Estimates, from a fitted model

Columns: ML-estimated average volume per atom [Å³ per atom]; ML-estimated Young's modulus [gigapascals]; ML-estimated heat of formation [eV/atom]
Hg$_{2}$V$_{2}$H$_{4}$O$_{9}$ = 11.48, 48, -1.4
Bi$_{2}$FeHg$_{3}$O$_{7}$ = 15.84, 62, -1.0
HfCo$_{2}$H$_{2}$ = 8.98, 200, -0.36
ZrAu$_{3}$ = 17.73, 140, -0.55
N$_{8}$H$_{7}$IO$_{2}$Ru = 11.82, 20, -0.03
La2Ge (I4/mmm) = 30.4, 69, -0.72
CoSeIr = 14.88, 150, -0.20
BaZr(PO$_{4}$)$_{2}$ = 14.56, 100, -3.2
La$_{0.2}$Ca$_{0.8}$Pb$_{3}$ = 29.7, 47, -0.41
Ca2EuSbO6 = 13.22, 180, -2.9
DyRuSi$_{2}$ = 17.05, 180, -0.8
Sr$_{2}$FeIO$_{3}$ = 18.06, 90, -2.5
K$_{3}$GaP$_{2}$ = 30.2, 27, -0.57
HMg$_{2}$Sb = 20.4, 58, -0.36
Li3TaS2O2 = 15.63, 57, -2.0
KNi$_{4}$SbTe$_{7}$ = 24.8, 48, -0.33
CeMgGe$_{2}$ = 22.0, 110, -0.66
K2AgSbBr6 = 33.6, 20, -1.2
BaH2Se2O6 = 14.46, 37, -1.5
KSe$_{2}$Cl = 29.8, 20, -0.9
GaNbO5Sr = 13.35, 140, -2.9
Pr$_{0.98}$Ho$_{0.02}$B$_{2}$Rh$_{3}$ = 13.40, 260, -0.68
BaPtCl6 (R-3) = 26.1, 27, -1.5
Na3CuPTiO7 (P21/m) = 11.94, 90, -2.4
RbErP$_{4}$O$_{12}$ = 13.94, 70, -2.8
RbAlV$_{4}$O$_{12}$ = 15.02, 72, -2.5
Sc7NI12 (R-3) = 31.8, 35, -1.4
orthorhombic K$_{2}$PdCl$_{2}$I$_{2}$ (Cmce) = 34.9, 17, -1.4
FTe = 22.1, 30, -1.2
triclinic KGaTe$_{2}$O$_{8}$ (P$\bar{1}$) = 14.16, 90, -1.5
Ho$_{2}$Cd$_{0.85}$Zn$_{16.15}$ = 16.45, 140, -0.25
NaGaI$_{4}$ = 40.5, 14, -0.9